Note: every value here is a machine-learned estimate of the named method's result; none was calculated or measured. Some random noise has been added.

[ML-predicted HSE06] The pairing energy (neutral defects, isolated defects minus complex) for the B_i-S_F associate in cubic calcium fluoride is 7.6 eV.
ML-predicted r2SCAN dopant segregation energy for a substitutional P atom where Zn (hcp) meets Si(110) (remark: an idealized interface): -1.24 eV.
For the interfacial dopant segregation energy of a substitutional B atom at the junction of Mg and Si(001) (remark: an idealized interface), ML-predicted r2SCAN yields -0.54 eV.
Turning to an extra Na atom between lattice sites placed at the TaIr$_{3}$ (relaxed from COD 1538001)-on-Si(110) interface (remark: an idealized interface), the ML-predicted r2SCAN minimum segregation energy (interface minus semiconductor interior, at the most favourable site) amounts to about -1.75 eV.
With the ML-predicted r2SCAN functional, the interface segregation energy (referenced to the dopant inside the semiconductor, negative if the best interface site attracts it) for Sn at a site normally held by Si at the buried interface of a-Ho$_{2}$Si$_{2}$O$_{7}$-covered Si(001) (remark: an idealized interface; a learned potential made the glass) works out to 0.0 eV.
Method: ML-predicted r2SCAN+rVV10; property: interfacial work of separation; structure: LaOCl(001) coated with Mo(110), with 4.8e14 N atoms per square centimetre at the boundary (remark: this method failed a lab check: a work of adhesion's change between two substrates); value: 0.76 J m-2.
The ML-predicted r2SCAN+rVV10 relaxed separation energy per unit area for Ag(001) on Ta-terminated Ta$_{2}$AlC(0001) with H at a dose of 3.1e14 cm^-2 where the two meet (remark: this method has passed no lab check, and failed one on pairs that react) is 2.85 J m-2.
